Approximate values from a learned model for materials that may not exist:

Formula; Space group; System; Method; Remark; Result
Ba₃Ag₁₁; Immm; -; ML-DFT-r2SCAN; -; predicted VBM–CBM gap 0.00 eV
YCr8B7F41; Immm; -; ML-DFT-HSE06; -; optical dielectric constant 2.09
Ba₂InBi₃; Pnma; (0 0 1) facet; ML-r2SCAN+rVV10; -; work function 3.44 eV
Au; Fm-3m; dilute Ti solute; ML-DFT-r2SCAN; -; solution enthalpy referenced to the pure solute element -1.16 eV
Zn3Sn; Pm-3m; (111) surface; an ML model of the study of adsorption in HSE06+D4 (starting from r2SCAN's structures); -; S* adsorption energy ΔE_ads (hybrid DFT, HSE06+D4) -0.66 eV
VCrSb₂P₂O₁₂; P2/m; (1 0 1) facet; ML-DFT-PBEsol; -; surface energy per unit area 0.39 J/m2
La₀.₅Bi₀.₅Sc₀.₅In₀.₅O₃/LaScₓLu₁₋ₓO₃ (x = 0.5) heterojunction grown on KNbO₃(001); -; -; an ML model of a dielectric-dependent hybrid with spin–orbit coupling; this method failed a lab check; hole barrier from La₀.₅Bi₀.₅Sc₀.₅In₀.₅O₃ into LaSc₀.₅Lu₀.₅O₃ 0.42 eV
Tl(0001) coating on SrF₂(110); -; -; ML-r2SCAN+rVV10; this method failed a lab check; work of separation 0.34 J/m2
BaGa₃GeTe₂Se₃; P1̄; (1 0 0) facet, from the bulk band edges; ML-r2SCAN+rVV10; -; ionisation energy 4.99 eV
Sb on a c-BN(110) substrate; -; -; ML-r2SCAN with HSE06 band edges; this method failed a lab check; n-SBH 2.37 eV
monolayer WSSe (S side down) on RuAl(110); -; -; ML-r2SCAN+rVV10 with HSE06 band edges; this method failed a lab check; n-SBH 0.70 eV
Sn; I4₁/amd; Ge at infinite dilution; ML-DFT-r2SCAN; -; solution enthalpy referenced to the pure solute element 0.47 eV
NiAuGa₄; Pc; -; ML-DFT-r2SCAN; -; predicted VBM–CBM gap 0.00 eV
Nd₄B₄O₁₁F₂; C2/c; -; ML-DFT-r2SCAN; -; static εr 13.6
AsSb(PO₄)₂; P2₁/m; -; ML-r2SCAN+U and HSE06; -; static εr 11.5
AgTi₄(PS₄)₆; P1̄; (0 0 1) facet, from the bulk band edges; ML-DFT-HSE06; -; ionisation energy 6.51 eV